Estimates for ideal, clean interfaces

| Crystal | Functional | Remark | Interfacial work of separation [J/m2] |
|---|---|---|---|
| Fd3̄m Si(100) with a P6₃/m Nb₃Te₄(101̄0) overlayer | ML-r²SCAN+rVV10 | this method failed a lab check: work of separation | 1.19 |
| I4/mmm NbGa₃(101) with a Pnma Pt₃Ge₂(100) overlayer | ML-r²SCAN+rVV10 | - | 3.1 |
| Fm-3m TbTe(100) on P63/mmc V2GaC(0001) | ML-r²SCAN+rVV10 | - | 2.34 |
| P4̄m2 AlGaAs₂(100) [zincblende (110)] with a Pbcm CaNb₂O₄(100) overlayer | ML-r²SCAN+rVV10 | - | 0.97 |